| Formula | Symmetry | Functional | Real part ε_1 of the complex permittivity for 633 nm light |
|---|---|---|---|
| Pt3Sn2Sc2 | C2/m, monoclinic | ML-r²SCAN | 2.8 |
| Ni3IrPd4Au2 | R-3m | ML-r²SCAN | -14.6 |
| YNb | Imma, orthorhombic | ML-r²SCAN | 0.0 |
| Ti6MnSeS | P-62m, hexagonal | ML-r²SCAN | -1.1 |